Within ML-r2SCAN meta-GGA, Sc2MoGeC (Cmcm) is found to have a perceptual lightness L* of 74.3. Sc2RuAl3 (P63/mmc) was studied in ML-r2SCAN meta-GGA, where its perceptual lightness L* equals 78.1. Within ML-r2SCAN meta-GGA, Mn6SbCu (P-1) is found to have a perceptual lightness L* of 75.8. Within ML-r2SCAN meta-GGA, Sr3IrGa (Pmmn) is found to have a perceptual lightness L* of 72.9. Ca4ZrSi3Bi2Pt2Au5 (Fm-3m) was studied in ML-r2SCAN meta-GGA, where its perceptual lightness L* equals 76.2. Nb8Fe (I4/mmm) was studied in ML-r2SCAN meta-GGA, where its perceptual lightness L* equals 83.2. Within ML-r2SCAN meta-GGA, CaIn2 (C2/c) is found to have a perceptual lightness L* of 84.3. Within ML-r2SCAN meta-GGA, Ca3PtTi (Pmmn) is found to have a perceptual lightness L* of 79.4. Ta9Si4C (I4/mcm) was studied in ML-r2SCAN meta-GGA, where its perceptual lightness L* equals 77.7. Within ML-r2SCAN+rVV10, Ag2Te3 (R-3m) is found to have a perceptual lightness L* of 92.6. Within ML-r2SCAN meta-GGA, MoMn4Sn (P-42m) is found to have a perceptual lightness L* of 79.7. Within ML-r2SCAN meta-GGA, La2AuAl (P4/mmm) is found to have a perceptual lightness L* of 82.9. Within ML-r2SCAN meta-GGA, Y3Pd7Zn4 (C2/m) is found to have a perceptual lightness L* of 78.7. Sr4Mg3Rh2 (P312) was studied in ML-r2SCAN meta-GGA, where its perceptual lightness L* equals 78.1. Within ML-r2SCAN meta-GGA, Ba2Mg8Zn4Ga6Ni (Pmm2) is found to have a perceptual lightness L* of 84.0. Within ML-r2SCAN meta-GGA, RhAgAu2Zn (I-4m2) is found to have a perceptual lightness L* of 79.9.